Approximate values from a learned model for real and hypothetical materials (not simulated directly).

When non-crystalline Al₂O₃–P₂O₅–Na₂O (42 mol% Al₂O₃, 29 mol% P₂O₅, 29 mol% Na₂O) is calculated with ML-r2SCAN+rVV10 (remark: a learned potential made the glass), the density ρ is 2.55 g/cm3.
When non-crystalline Ta₂O₅-SiO₂-La₂O₃ (molar ratio 76.6:19.8:3.6) is calculated with ML-r2SCAN meta-GGA (remark: a learned potential made the glass), the ε(0) is 16.6.
We ran ML-r2SCAN meta-GGA on Ca₅Au₂Ag in No. 140 and found that its plasma energy ħω_p is 2.97 eV.
When Ir(111) on a B₂O₃(011̄1) substrate is calculated with ML-r2SCAN+rVV10 with HSE06 band edges, the Schottky barrier Φ_n is 4.02 eV.
We ran ML-r2SCAN meta-GGA on V₃Pd/c-BN(110) and found that its interfacial energy σ is 3.23 J m-2.
When non-crystalline SiO₂–Y₂O₃–Li₂O (69.3 mol% SiO₂, 24.2 mol% Y₂O₃, 6.5 mol% Li₂O) is calculated with ML-r2SCAN+rVV10 (remark: a learned potential made the glass), the formation energy relative to the pure elements is -3.29 eV atom⁻¹.
We ran ML-r2SCAN meta-GGA on the (121) facet of Cs₆Mn₃Se₆S₂ in No. 49 and found that its ΔE_Cl* (r2SCAN) is -0.97 eV.
We ran ML-r2SCAN meta-GGA on ScAu₂ in No. 63 and found that its predicted E_gap is 0.00 eV.